amorphous Zr67Fe25Ni8 | ML-r2SCAN (remark: a learned potential made the glass) | volumetric mass density: 6.94 g cm⁻³
ordered RaCd5Te4.5S1.5 (P-1) | ML-r2SCAN+rVV10 | conduction-band effective mass: 0.170 m_e
Mg2GeTiO6 (P2_1/c) | ML-r2SCAN+U and HSE06 | static dielectric constant ε0: 29.5
MgRh2O4(100) (Fd-3m) on Co2B(101) (I4/mcm) | ML-r2SCAN+rVV10 (remark: this method failed a lab check) | work of separation: 3.75 J/m2
metallic silver, dilute Ti impurity | ML-r2SCAN | impurity solution energy relative to its pure element: 0.60 eV
Pt3Ba electrode on amorphous Al2O3 | ML-r2SCAN (remark: a learned potential made the glass) | ideal work of separation with unrelaxed surfaces: 1.24 J/m2
amorphous GaGeAsSeS (atomic ratio Ga:Ge:As:Se:S = 20:9:6:36:29) | ML-r2SCAN+D3 (remark: a learned potential made the glass) | predicted band gap (tail states excluded): 1.78 eV
Cr7InGaB7Ir4 (P1) | ML-r2SCAN | plasma frequency ωp: 1.48 eV
francium lutetium silver fluoride Fr2LuAgF6 (Fm-3m), (331) facet | ML-r2SCAN | E_surf: 0.39 J/m2
MoNi3 intermetallic (Imma), (011) facet | ML-r2SCAN | work function φ: 4.94 eV
Ba3InSe4Cl (I4/mcm), (112) surface, from the bulk band edges | ML-HSE06 | ionization potential: 5.81 eV
amorphous Ba27As27Te46 | ML-r2SCAN+rVV10 (remark: a learned potential made the glass) | volumetric mass density: 5.26 g cm⁻³
GaAs0.9375P0.0625/In0.125Al0.875As heterojunction, strained to Al0.0625Ga0.9375As (001) | ML-HSE06 + SOC (remark: this method failed a lab check) | Ev(GaAs0.9375P0.0625) - Ev(In0.125Al0.875As): 0.42 eV
C(0001) (P6_3/mmc) on Ba2HfS4(001) (I4/mmm) | ML-r2SCAN+rVV10 (remark: this method failed a lab check) | work of separation: 0.32 J/m2
calcium vanadium chloride Ca3VCl8 (R-3m) | ML-r2SCAN+U+rVV10 | conduction-band effective mass: 2.13 m_e
Pd (Fm-3m), dilute Nb solute | ML-r2SCAN | impurity solution energy relative to its pure element: -2.61 eV
yttrium manganate (Pnma) | ML-r2SCAN+U and HSE06 | static dielectric constant ε0: 17.4
ZnSe(110) (F-43m) grown on CaMg2Bi2(10-11) (P-3m1) | ML-r2SCAN+rVV10 with HSE06 band edges | Ev(ZnSe) - Ev(CaMg2Bi2): -2.04 eV
Co(0001) on MoB2(01−12) (rhombohedral MoB2 structure) | ML-r2SCAN+rVV10 (remark: this method failed a lab check) | work of separation: 3.82 J/m2
Ba3Pd2V2 intermetallic (C2/m) | ML-r2SCAN | K0: 27.1 GPa
ThNbS3N (C2/m), (010) facet | ML-r2SCAN | ionization potential: 6.02 eV
PtC8S4F12 (P2_1/c), (11-3) facet | ML-r2SCAN+D4 | ionization potential: 6.58 eV
SiGe(110)–Ca5Sb3 interface | ML-r2SCAN | interfacial energy: 0.45 J/m2
amorphous Si17.3Sr12.8Ti7.5O62.4 | ML-HSE06 (remark: a learned potential made the glass) | predicted band gap (tail states included): 4.67 eV
amorphous GeTeSe (atomic ratio Ge:Te:Se = 18:33:49) | ML-r2SCAN+rVV10 (remark: a learned potential made the glass) | Young's modulus: 15.8 GPa
erbium copper sulfide ErCuS2 (Pnma), interstitial N atom (N_i), at the allowed chemical potentials that minimize its formation energy | ML-r2SCAN with HSE06 band edges (remark: further charges may be stable) | ΔHf (EF = E_VBM + Eg/2): 2.96 eV
calcium copper germanide Ca4Cu3Ge (Pmm2) | ML-r2SCAN | plasma frequency ωp: 3.29 eV
amorphous Y58Si42 oxide | an ML model of a learned potential | volumetric mass density: 4.13 g cm⁻³
rubidium thorium fluoride Rb2ThF6 (P-3m1) | ML-r2SCAN | ε∞: 2.20
ordered Ta0.5Nb1.5PdO7 (Pnna) | ML-r2SCAN+U | hole mass: 4.6 m_e
AgBe2SiSe4 (I-42m), at 300 K | ML-r2SCAN+rVV10 | κL (isotopically pure): 4.4 W m⁻¹ K⁻¹
lithium manganese bromide LiMn5Br12 (C2/m) | ML-r2SCAN+U+rVV10 | plasma frequency ωp: 0.79 eV